Machine-learning estimates, not calculations

When Fm-3m thorium dioxide (111) covered by I4_1md niobium arsenide (001) is calculated with ML-r²SCAN+rVV10 (remark: this method failed a lab check: work of separation), the work of separation is 2.12 J m-2. We ran ML-r²SCAN+rVV10 on P6_3/mmc Zr2InN(10-10) covered by P4/mbm Hf3Ge2(110) and found that its work of separation is 2.08 J m-2. When molybdenum diboride (10−14) with a rhodium(111) overlayer is calculated with ML-r²SCAN+rVV10 (remark: this method has passed no lab check, and failed one on pairs that react), the work of separation is 4.34 J m-2. We ran ML-r²SCAN+rVV10 on Pnma palladium monosilicide (011) covered by Cmcm tantalum monoboride (111) and found that its work of separation is 3.48 J m-2. We ran ML-r²SCAN+rVV10 on R-3m RbLuSe2(11-20) covered by Pnma lead bromide (001) and found that its work of separation is 0.7 J m-2. When Pnma cobalt monoboride (001) covered by Fm-3m holmium monotelluride (100) is calculated with ML-r²SCAN+rVV10, the work of separation is 2.14 J m-2. When P6_3mc aluminum nitride (10-10) covered by Pmmn Ag3Sn(001) is calculated with ML-r²SCAN+rVV10 (remark: this method failed a lab check: work of separation), the work of separation is 1.7 J m-2. We ran ML-r²SCAN+rVV10 on P63/mmc Pt2Si3(0001) on P21/m HfSe3(10-1) (remark: this method failed a lab check: work of separation) and found that its work of separation is 1.35 J m-2. When Fm-3m Al(111) on P63/mmc BaAgP(0001) is calculated with ML-r²SCAN+rVV10 (remark: this method failed a lab check: work of separation), the work of separation is 0.63 J m-2. We ran ML-r²SCAN+rVV10 on Pmc21 AlGaN2(100) [wurtzite (11-20)] on R-3c TeO3(01-12) and found that its work of separation is 3.5 J m-2. When R-3m yttrium oxyfluoride (0001) covered by P-31c Ti6O(0001) is calculated with ML-r²SCAN+rVV10 (remark: this method failed a lab check: work of separation), the work of separation is 1.09 J m-2. We ran ML-r²SCAN+rVV10 on I4/mmm barium peroxide (110) covered by I4/m Nb5Se4(110) (remark: this method failed a lab check: work of separation) and found that its work of separation is 1.61 J m-2. When P3_121 germanium dioxide (10-11) covered by P-3m1 BaMg2Sb2(0001) is calculated with ML-r²SCAN+rVV10, the work of separation is 1.9 J m-2. We ran ML-r²SCAN+rVV10 on P4_2/mnm dititanium nitride (110) covered by Pnma nickel germanide (001) and found that its work of separation is 4.12 J m-2. We ran ML-r²SCAN+rVV10 on Pm-3m SrMg(110) on C2/m Ta2Te3(20-1) and found that its work of separation is 1.18 J m-2. When P-3m1 Ba5Ta4O15(0001) covered by R-3m LiRhO2(0001) is calculated with ML-r²SCAN+rVV10, the work of separation is 2.05 J m-2. When R-3m boron suboxide (01-12) covered by Pm-3m PrHg(110) is calculated with ML-r²SCAN+rVV10 (remark: this method failed a lab check: work of separation), the work of separation is 2.75 J m-2. When R-3m RbYS2(10-11) covered by P6_3/mmc Ta2GaC(0001) is calculated with ML-r²SCAN+rVV10 (remark: this method failed a lab check: work of separation), the work of separation is 1.29 J m-2. We ran ML-r²SCAN+rVV10 on C2/m Ta2Te3(20-1) covered by Pm-3m ZrRu(110) and found that its work of separation is 1.51 J m-2. When Fm-3m CeO2(111) on I-42d CuInS2(110) is calculated with ML-r²SCAN+rVV10, the work of separation is 0.7 J m-2. We ran ML-r²SCAN+rVV10 on Pnma tin monosulfide (100) covered by I4_1md niobium phosphide (001) (remark: this method failed a lab check: work of separation) and found that its work of separation is 2.61 J m-2. When P42/mnm SnO2(110) on F-43m CdTe(110) is calculated with ML-r²SCAN+rVV10, the work of separation is 0.97 J m-2. We ran ML-r²SCAN+rVV10 on Fd-3m YNi2(111) on P42/mnm FeGa3(111) (remark: this method failed a lab check: work of separation) and found that its work of separation is 3.52 J m-2. We ran ML-r²SCAN+rVV10 on Pt(111) on C-ended WC(0001) (tungsten carbide structure) (remark: this method has passed no lab check, and failed one on pairs that react) and found that its work of separation is 4.65 J m-2. When Fm-3m ZrO2(111) on I41/amd TbVO4(100) is calculated with ML-r²SCAN+rVV10, the work of separation is 1.28 J m-2. We ran ML-r²SCAN+rVV10 on R-3c magnesium carbonate (10-14) covered by R-3m Bi4Te3(10-14) and found that its work of separation is 0.3 J m-2. When Pm-3m MgAu(110) covered by Pm-3m HfRu(100) is calculated with ML-r²SCAN+rVV10, the work of separation is 3.14 J m-2. When F-43m boron nitride (100) covered by P-42_1m barium tritelluride (001) is calculated with ML-r²SCAN+rVV10, the work of separation is 0.59 J m-2. When P-43m copper niobium selenide (100) covered by Pm-3m YPd3(100) is calculated with ML-r²SCAN+rVV10 (remark: this method failed a lab check: work of separation), the work of separation is 1.55 J m-2. When P6/mmm YCu5(0001) on P63mc CdSe(0001)A is calculated with ML-r²SCAN+rVV10 (remark: this method failed a lab check: work of separation), the work of separation is 1.59 J m-2. We ran ML-r²SCAN+rVV10 on C2/c calcium dialuminate (110) covered by Fm-3m silver(100) (remark: this method failed a lab check: work of separation) and found that its work of separation is 1.09 J m-2. When I4_1/a SrAu2O4(100) covered by R-3m magnesium cyanamide (01-12) is calculated with ML-r²SCAN+rVV10, the work of separation is 1.03 J m-2.